* InIrPr [Imma]: ML-r²SCAN E$_{form}$ -0.65 eV/atom